These calculated values have been blurred a little, so none is exact.

Going by approximate HSE06 with spin–orbit coupling, the electron SBH shift for interstitial C in the amorphous film of an a-Ti0.50(Si,Ge)0.50/Si0.5Ge0.5 contact (site 3, 3 Ti, 3 Ge and 1 Si neighbors, sample 3) should be 0.0 eV.
Checked the approximate HSE06 hybrid DFT binding energy E_b (isolated defects minus complex) for Fermi energy at the conduction band edge for Ga on Zn's site next to Sn on Ga's site in InGaZnO4 (P2/m, an ordered alloy) and got about 0.19 eV.
If approximate HSE06 hybrid DFT is used for N_C-N_C in 4H-silicon carbide (remark: N_C–N_C(+1) may not be converged), the resulting (2+/+) double donor level below the conduction band is 0.2 eV.
With approximate r2SCAN meta-GGA, the activation energy for diffusion (E_a) for diffusion of Nb-site Ag via Nb vacancies in bcc niobium is 3.4 eV.
Density functional theory with approximate r²SCAN+rVV10 with HSE06 band edges puts the valence band lineup (SrMg2Bi2 measured from BaTe2) for trigonal SrMg2Bi2(10-11) on tetragonal BaTe2(100) at about 0.2 eV.
The short answer is that the approximate r2SCAN meta-GGA (2-/3-) triple acceptor level above the valence band for Si_Ge-V_Ge in diamond-cubic germanium (Fd-3m) is 0.35 eV.
Within the approximate HSE06 hybrid DFT approximation, the (2+/0) transition level below the conduction band for Cu on Zn's site next to N on O's site in wurtzite ZnO (P63mc) takes the value about 1.47 eV.
System: orthorhombic TlI(001) on cubic AlP(110); functional: approximate r²SCAN+rVV10 with HSE06 band edges; valence band lineup (TlI measured from AlP): about -0.58 eV.
The approximate r2SCAN meta-GGA data give the E_mig for 3D diffusion for H interstitial migration in fcc rhodium as about 0.87 eV.
If you need the upper bound to the energy barrier for 2D migration in the (0 1 0) plane for Ti migration by the interstitial mechanism in HfO2 (Pca21, polar orthorhombic, charge +4), approximate r2SCAN meta-GGA gives 2.98 eV.
For N on O's site next to Y on Ti's site in anatase TiO2 (I41/amd), the approximate r2SCAN meta-GGA minimum energy found with respect to the nearest pair for charge -2 and defect–defect distance 3.87 Å is -0.24 eV.
Approximate r²SCAN+rVV10 work per unit area to rigidly separate the interface for the TiS2/1L GeSe junction: 0.5 J/m^2.
For LaYO3/BaHf0.25Zr0.75O3 grown on LaYO3(001), approximate dielectric-dependent hybrid with spin–orbit coupling gives the valence band lineup (LaYO3 measured from BaZr0.75Hf0.25O3) as 0.26 eV.
As for a Σ17(223) grain boundary in Ir with H in hole 2 and C in hole 3 and N for its roomy atom and P for its tight atom, the E_seg per defect with approximate LDA (VASP, on a learned potential's structure, mesh ang: 21, spin orbit: True) comes out at about -1.13 eV.
We report the approximate r2SCAN meta-GGA metastable (4+/3+) transition level above the valence band for F_O-N_O in cubic yttrium oxide as about -0.3 eV.
